Estimates for ideal, clean interfaces

compound	theory	remark	result
hexagonal WSe2 (0001) deposited on hexagonal AgCoO2 (0001)	surrogate r2SCAN+rVV10	-	interface separation energy 0.93 J m⁻²
hexagonal Zr2InN (0001) deposited on tetragonal Sr2Nb5O9 (001)	surrogate r2SCAN+rVV10	-	interface separation energy 2.62 J m⁻²
cubic Cu (110) deposited on rhombohedral ZnTiO3 (10-14)	surrogate r2SCAN+rVV10	this method failed a lab check: work of separation	interface separation energy 1.25 J m⁻²
P6/mmm CoSn(10-10) on Pna21 ZnSiN2(100)	surrogate r2SCAN+rVV10	this method failed a lab check: work of separation	interface separation energy 2.01 J m⁻²
Al3Sc (111)/CaO (001)	surrogate r2SCAN+rVV10	this method failed a lab check: a work of adhesion's change between two substrates	work of interfacial separation per unit area 0.75 J m⁻²
Pm-3m PrMg(110) on P63/mmc Mg(0001)	surrogate r2SCAN+rVV10	-	interface separation energy 1.5 J m⁻²
hexagonal WC (10-10) deposited on rhombohedral Th3N4 (01-15)	surrogate r2SCAN+rVV10	this method failed a lab check: work of separation	interface separation energy 2.13 J m⁻²
monoclinic Pt5Se4 (001) deposited on cubic Ti3AlC (110)	surrogate r2SCAN+rVV10	-	interface separation energy 3.81 J m⁻²